Estimated by a model fitted to DFT

1. hexagonal ZrNi3(10-10) grown on rhombohedral LaCuO3(01-12): ML-r2SCAN+rVV10 work of separation 5.5 J/m^2
2. CrB-type NiB(010) grown on orthorhombic Rh2S3(010): ML-r2SCAN+rVV10 (remark: this method failed a lab check: work of separation) work of separation 1.7 J/m^2
3. P-421m BaS3(100) on Pnma GeS(100): ML-r2SCAN+rVV10 work of separation 0.3 J/m^2
4. Fd-3m ZnGa2O4(100) on I-42d CuAlTe2(001): ML-r2SCAN+rVV10 work of separation 2.3 J/m^2
5. I4/mmm NbPd3(001) on Pnma TiB(101): ML-r2SCAN+rVV10 work of separation 4.3 J/m^2
6. hexagonal Zn(0001) grown on hexagonal Nb3Se4(10-10): ML-r2SCAN+rVV10 work of separation 1.2 J/m^2
7. hexagonal BaAg5(11-21) grown on cubic TmMg(100): ML-r2SCAN+rVV10 work of separation 2.2 J/m^2
8. cubic Ge(111) grown on rhombohedral KTbS2(0001): ML-r2SCAN+rVV10 work of separation 0.4 J/m^2
9. YB-ended YB2(11−21) (aluminium diboride structure)–Ca(111) interface: ML-r2SCAN+rVV10 (remark: this method has passed no lab check, and failed one on pairs that react) work of separation 1.9 J/m^2
10. tetragonal Pd4Se(100) grown on cubic HfW2(110): ML-r2SCAN+rVV10 work of separation 5.3 J/m^2
11. vacancy-ordered double perovskite Cs2ZrCl6(100) grown on orthorhombic InBr(010): ML-r2SCAN+rVV10 work of separation 0.1 J/m^2
12. Fm-3m Au(111) on R-3m NaYS2(0001): ML-r2SCAN+rVV10 (remark: this method failed a lab check: work of separation) work of separation 0.5 J/m^2
13. tetragonal Ba3SiO5(110) grown on pyrochlore La2Sn2O7(100): ML-r2SCAN+rVV10 work of separation 2.2 J/m^2
14. P42/mnm IrO2(101) on Pmmn Cu3Sn(021): ML-r2SCAN+rVV10 work of separation 1.9 J/m^2
15. cubic SrPd2(110) grown on C15 YRh2(100): ML-r2SCAN+rVV10 work of separation 2.8 J/m^2
16. P3221 SiO2(01-11) on Fddd RuAl2(111): ML-r2SCAN+rVV10 work of separation 2.4 J/m^2
17. orthorhombic YGe3(010) grown on cubic InAs(110): ML-r2SCAN+rVV10 (remark: this method failed a lab check: work of separation) work of separation 1.5 J/m^2
18. cubic ZrRh3(110) grown on monoclinic V2O5(001): ML-r2SCAN+rVV10 (remark: this method failed a lab check: work of separation) work of separation 2.5 J/m^2
19. cubic HfW2(100) grown on cubic BaF2(111): ML-r2SCAN+rVV10 (remark: this method failed a lab check: work of separation) work of separation 1.2 J/m^2
20. C2/m SrBi2O4(100) on Fm-3m NaBr(110): ML-r2SCAN+rVV10 work of separation 0.3 J/m^2
21. C2/m NbSb2(10-1) on Pnnm Pd2B(110): ML-r2SCAN+rVV10 work of separation 1.7 J/m^2
22. C2/m CuAl(001) on Fm-3m Al(110): ML-r2SCAN+rVV10 work of separation 2.5 J/m^2
23. C49 ZrSi2(021) grown on cubic HoTl(110): ML-r2SCAN+rVV10 work of separation 2.3 J/m^2
24. P63/mmc NiSb(10-10) on P-3m1 SiTe2(0001): ML-r2SCAN+rVV10 work of separation 0.4 J/m^2